Estimates, from a fitted model

# ML-estimated highest zone-center phonon frequency [cm⁻¹]; ML-estimated linear thermal expansion coefficient [10⁻⁶/K]
BaLa2Pb2O8 = 628, 11
Mg0.8Ru2.2O4 = 670, 6.9
As4Ga6Te3SnS13 = 420, 11
KNa3MoO5 = 843, 24
copper metastannate = 712, 8
Cs2SBr6 (Fm-3m, no. 225) = 301, 42
H3Na2Ni2 = 1384, 25
Dy3AlBi3Pt6 = 258, 11
V2GeO7 = 1024, 7.4
NbZnS3 = 428, 11
PbRuCl6 = 373, 25
K3GdV2O8 = 918, 19
TbBiO3 = 610, 10
Hf0.8Ta0.2C0.99 = 615, 7.5
RuTe0.098S1.862 = 450, 7.5
KNbGe3O9 = 988, 6.1